ML-r2SCAN, from the Fermi surface predicts that Zr2NiSe2 [R-3m] has a ⟨ω$_p$⟩ of 2.52 eV. ML-r2SCAN+rVV10 gives glassy (Al$_2$O$_3$)$_{0.776}$(P$_2$O$_5$)$_{0.093}$(SiO$_2$)$_{0.131}$ (remark: a learned potential made the glass) an energy of formation ΔE$_f$ of -3.10 eV/atom. ML-r2SCAN gives ZrNbRu$_2$SbTe (112) [P$\bar{4}$m2] a VBM depth below vacuum of 4.00 eV. ML-r2SCAN gives intermetallic Co$_7$CuHg$_{24}$ [P4/mmm] (remark: without LO-TO splitting) a highest phonon wavenumber at q = 0 (without LO–TO splitting) of 195 cm-1. ML-r2SCAN with HSE06's shift gives glassy Fe$_{48}$W$_{31}$Se$_{21}$ (remark: a learned potential made the glass; this method failed a lab check) an estimated optical gap E$_{opt}$ from Tauc extrapolation of 2.68 eV. ML-r2SCAN predicts that amorphous Ta65Ti19Nb8La8 oxide (remark: a learned potential made the glass) has a dielectric constant κ (static) of 21.4. ML-r2SCAN gives an YCu$_2$/InAlP$_2$(001) Schottky contact a γ$_{int}$ of -1.07 J m⁻². ML-r2SCAN+rVV10 predicts that Rh$_5$Si$_2$Ge$_5$ (010) [Pmn2$_1$] has a WF of 4.69 eV.